Rough figures, taken from calculations and perturbed at random

approximate HSE06 predicts that the N-Li pair (N_{O}–Li_{i}) in monoclinic hafnium oxide (space group P2_1/c) (remark: N_O–Li_i(+6) may not be converged; N_O–Li_i(+5) may not be converged) has a trap level E_t − E_v (6+/5+) of 0.54 eV.